Values estimated by a neural network (not calculations)

crystal, symmetry, system, method, remark, result
Ag12Sc7AcSb12(001), Imm2, -, ML-r²SCAN+rVV10, -, surface energy 0.87 J/m^2
FeCrV3AlO12, Pmm2, -, ML-r²SCAN, -, static k value 14.6
Si0.90625Sn0.09375/In0.25Al0.75P on GaAs(110), -, -, ML-HSE06+SOC, this method failed a lab check, CBM of the second layer relative to the first layer 0.29 eV
GaBe2Ru2(211), I4/mmm, -, ML-r²SCAN, -, r2SCAN-calculated oxygen adsorption energy ΔE_O -1.12 eV
Al2Pt3Ca, P6/mmm, -, ML-r²SCAN, -, E_f -1.11 eV per atom
Rb6OSeF2, R-3, -, ML-r²SCAN, -, E_f -1.83 eV per atom
Y2CaO4, C2/m, -, ML-r²SCANh, without LO-TO splitting, highest Γ-point phonon frequency 621 cm-1
ditungsten carbide (010) [Pbcn] on a cadmium diphosphide (100) [Pna2_1] substrate, -, -, ML-r²SCAN+rVV10, this method failed a lab check, work of separation per unit area 2.50 J/m^2
Hf2Ca3O7, Cmc2_1, -, ML-r²SCAN+D4, -, static k value 21.3
"Zr3AlN(010) [Cmcm] on a cesium dichloroiodide (0001) [R-3m] substrate, fit 2", -, -, ML-r²SCAN+rVV10, this method failed a lab check, work of separation per unit area 2.76 J/m^2
P-3m1 SiTe2(0001) on Pnma BaCu2S2(101), -, -, ML-r²SCAN+rVV10 with HSE06 band edges, this method failed a lab check, E_c − E_F at the interface 1.54 eV
amorphous Zr78Ti11Mg6Fe5 oxide, -, -, ML-r²SCAN+rVV10, a learned potential made the glass, tensile modulus 136 GPa
HgRb2Si2Se6, P2_1/c, -, ML-HSE, -, predicted energy band gap 2.71 eV
GaMn2C, P6_3/mmc, -, ML-r²SCAN, -, resistivity ρ at 300 K 40.5 μΩ cm
a-Hf0.49Ti0.28Na0.23O1.66, -, -, ML-r²SCAN, a learned potential made the glass, static dielectric constant 18.2
HgMgSi2P4, I-4, -, ML-r²SCANh, -, static k value 12.1
SrHfP2, R-3m, -, ML-r²SCAN+rVV10, -, E_f -1.41 eV per atom
MgNbTl2(110), Fm-3m, -, an ML model of the study of adsorption in HSE06+D4 (starting from r²SCAN's structures), -, CH3 adsorption energy (HSE06+D4) 0.29 eV
niobium diselenide contact to monolayer platinum disulfide, -, -, ML-r²SCAN+rVV10 with HSE06 band edges, this method failed a lab check, E_c − E_F at the interface 1.40 eV
Pb5LiSe10(100), P-1, -, ML-r²SCAN+rVV10, -, work function 5.09 eV
sodium fluoride (100) [Fm-3m]/thulium oxyiodide (001) [P4/nmm] heterostructure, -, -, ML-r²SCAN+rVV10 with HSE06 band edges, 4f levels left out, VBM of the film relative to the substrate -2.03 eV
Sr2CaB2O6, R-3m, -, ML-r²SCAN, without LO-TO splitting, highest Γ-point phonon frequency 1253 cm-1
CdCu2Si2SnTe7, P4_2/nnm, vacancy on the Cd sublattice, ML-r²SCAN+rVV10 with HSE06 band edges, further charges may be stable, (1-/0) thermodynamic transition level above the valence band edge 0.05 eV
antimony(01-12) contact to monolayer α-In2Se3 (tetrahedral indium down), -, -, ML-r²SCAN+rVV10 with HSE06 band edges, this method failed a lab check, E_c − E_F at the interface 0.35 eV